Machine-learning estimates.

With ML-r2SCAN, we obtain for the cesium silver fluoride Cs3AgF4 in I4/mmm a predicted band-gap energy of 3.10 eV. With an ML model of a dielectric-dependent hybrid with spin–orbit coupling, we obtain for NaTa0.5Sb0.5O3/LaAl0.75Y0.25O3 on NaSbO3(001) (remark: this method failed a lab check) a valence band offset ΔEv (positive if lower in the second layer) of -0.73 eV.